TiAt2(10-13) (space group P-3m1, No. 164), from the bulk band edges | ML-HSE06 | IP 5.16 eV
Zr2CoGa3 intermetallic (space group P63/mmc, No. 194) | ML-r²SCAN | plasma energy 2.26 eV
interface between BiCo and amorphous HfO2 | ML-r²SCAN (remark: a learned potential made the glass) | work of adhesion Wad for rigid separation 0.12 J/m^2
SrSnO3 (space group Pnma), V on Sn's site | ML-HSE06 (remark: further charges may be stable) | (+/0) defect level above the top of the valence band 2.07 eV